Estimated by a model fitted to DFT

| formula | case | method | binding energy (positive if they attract) (Si_O(+2) + v_O(+2) → Si_O–v_O(+4)) [eV] |
|---|---|---|---|
| m-hafnium dioxide | complex formed by a substitutional silicon impurity at the oxygen site and a vacancy on the oxygen sublattice | ML-predicted hybrid DFT (HSE06) | 0.66 |